Machine-learned estimates follow: all values approximate what the named method would give, and none is a calculation or measurement. Some random noise has been added.

What does estimated r2SCAN+rVV10 give for the film-substrate work of separation (including relaxation, with the impurity remaining on the surface where it is more stable) of an overlayer of CuZn(110) on Zr-terminated 211 MAX-structured Zr2SnC(0001) with Mg at a dose of 7.1e14 cm^-2 at the buried interface (remark: this method has passed no lab check, and failed one on pairs that react)? 2.6 J/m².
Evaluating the work of separation (relaxed, with the impurity staying on whichever surface gives the lower energy) for Ni(001) on ZrO2(101) (tetragonal zirconia type) with C at a coverage of 3/4 ML where the two meet (remark: not checked against measurements) with estimated DFT-r2SCAN gives 0.1 J/m².
The short answer is that the estimated DFT-r2SCAN relaxed film-substrate work of separation for the Co(0001)-on-rhombohedral oxyfluoride-structured YOF(0001) interface carrying 9.4 atoms/nm² of H (remark: not checked against measurements) is 0.0 J/m².
We consider CuAu(101)/monoclinic tungsten trioxide-structured WO3(001) with a sheet density of 6.5e14 F atoms per cm² between film and substrate (remark: this method failed a lab check: a work of adhesion's change between two substrates), for which the estimated r2SCAN+rVV10 relaxed interfacial work of separation is 0.76 J/m².
At the estimated DFT-r2SCAN level, the relaxed separation work for the Ag(001)/paratellurite-structured TeO2(101) stack with Si at a coverage of 0.30 ML between the layers (remark: not checked against measurements) is about 0.3 J/m².
Based on estimated DFT-r2SCAN, the work of adhesion (energy per area to part the interface into relaxed surfaces, leaving the impurity where the energy is lower) for the Ag(001)/HfO2(210) (polar orthorhombic hafnia type) junction incorporating 4.4e14 Cr atoms per square centimetre (remark: not checked against measurements) is estimated at 1.0 J/m².
